# Machine-learning estimates for real and hypothetical materials (not calculations)

ML-r2SCAN meta-GGA run on amorphous Fe60B18Co7Si15 (remark: a learned potential made the glass; the modulus is about 15% above a fully relaxed glass's) finished: Young's modulus (Y) = 180 GPa
ML-r²SCAN+rVV10 run on amorphous Ti46Nb27Sc19Zr8 oxide (remark: a learned potential made the glass) finished: material density = 4.32 g/cm³
ML-HSE06 hybrid DFT run on ZnPbO3 (zinc lead oxide) (R3c, #161) finished: ε(0) = 19.5
ML-HSE06 + SOC run on GaAs0.5625P0.4375/In0.3125Al0.6875As interface, (110) orientation, at the in-plane lattice constant of InP (remark: this method failed a lab check) finished: conduction band discontinuity ΔEc (positive if higher in In0.3125Al0.6875As) = 0.53 eV
ML-HSE06 hybrid DFT run on Co3O5Gd (Pbam, #55) finished: high-frequency relative permittivity = 5.58
ML-r2SCAN meta-GGA run on MnPd3Cu2 (Cmmm) finished: rigidity modulus = 58 GPa
ML-r2SCAN meta-GGA run on LaSr2SbO6 (R-3, #148) finished: high-frequency relative permittivity = 3.77
ML-r2SCAN meta-GGA run on amorphous Al65La26Sc9 oxide (remark: a learned potential made the glass) finished: static relative permittivity εr = 13.9